These calculated values have been blurred a little, so none is exact.

The approximate HSE value of the metastable transition level below conduction band (+1/0) for the C_O–Si_Hf pair in baddeleyite-type hafnium oxide is 2.52 eV.
Within the approximate HSE approximation, the metastable transition level below conduction band (-1/-2) for B on Si's site next to interstitial H in Si2N2O (Cmc21) (remark: B_Si–H_i(-2) is lower with its parts further apart) takes the value 2.16 eV.
Density functional theory with approximate HSE puts the metastable transition level below conduction band (-1/-2) for C on O's site next to Hf on Zr's site in monoclinic ZrO2 (P21/c) at 2.03 eV.
[approximate HSE] The metastable transition level below conduction band (0/-1) for the V_O–Hᵢ pair in zircon-type hafnium silicate is 2.05 eV.
Next is F on O's site next to N on O's site in hexagonal La2O3 (P-3m1) (remark: F_O–N_O(+3) has rearranged away from the named sites; the host may rearrange around F_O–N_O(+3)), where approximate HSE puts the metastable transition level below conduction band (+4/+3) at about 4.23 eV.
As for the C_O–Hᵢ pair in β-gallium oxide (remark: C_O–H_i(+5) may not be converged; the host may rearrange around C_O–H_i(+5)), the metastable transition level below conduction band (+5/+4) with approximate HSE comes out at about 2.44 eV.
System: the Ge_Al–Zr_Al pair in wurtzite aluminum nitride (P6₃mc); functional: approximate HSE; metastable transition level below conduction band (+2/+1): about 1.81 eV.
We consider the C_Al–Hf_Al pair in α-alumina (R-3c) (remark: C_Al–Hf_Al(0) has rearranged away from the named sites), for which the approximate HSE metastable transition level below conduction band (0/-1) is about 2.63 eV.
The metastable transition level below conduction band (-1/-2) for the Ge_La–V_O pair in A-type lanthanum oxide, according to approximate HSE, is 0.92 eV.
In the approximate HSE description of the C_O–Hᵢ pair in monoclinic ordered Hf₀.₅Zr₀.₅O₂ (Pc, ordered arrangement of the alloy atoms), the metastable transition level below conduction band (+2/+1) is about 3.23 eV.
In the case of the N_O–Nb_Zr pair in m-zirconia, the metastable transition level below conduction band (+1/0) from approximate HSE is 3.95 eV.
